{"compound": "crystalline TaAlN2 on amorphous HfO2", "method": "ML-r2SCAN", "remark": "a learned potential made the glass", "work of separation with slabs frozen at the interface geometry [J m-2]": 2.59}